These calculated values have been blurred a little, so none is exact

[approximate HSE06] monoclinic HfO2, complex of an aluminum atom occupying a hafnium site and strontium at a hafnium site (remark: the host may rearrange around Al_Hf–Sr_Hf(+1); a lower state of Al_Hf–Sr_Hf(+1) may be missing; the host may rearrange around Al_Hf–Sr_Hf(0)): +1/0 thermodynamic level (from VBM) = 0.01 eV